# Output of a DFT surrogate for real and hypothetical materials

ML-HSE06 run on Mg5Na2Si4O14 in P-1, #2 finished: enthalpy of formation = -2.82 eV atom⁻¹
ML-r²SCAN run on hafnium indium arsenide (HfIn4As2) in Cm, #8 finished: bare plasma frequency ω_pl = 3.27 eV